According to ML-RPBE, the (02-21) surface of Mg3Te3Pt2Rh2 [R3m] has an adsorption energy of atomic hydrogen at the GGA-RPBE level of -0.4 eV.

According to ML-RPBE, a (101)-oriented surface of LuCuP [Pnma, No. 62] has an adsorption energy of atomic hydrogen at the GGA-RPBE level of -0.6 eV.

According to an ML model of the study of adsorption in HSE06+D4 (starting from r2SCAN+rVV10's structures), a (010)-oriented surface of magnesium pyrovanadate [P-1, No. 2] has a HSE06-D4 adsorption energy of CO of -0.3 eV.

According to ML-RPBE, a (110)-oriented surface of Ag2Au8In [C2/m, No. 12] has an adsorption energy of atomic nitrogen at the GGA-RPBE level of 2.4 eV.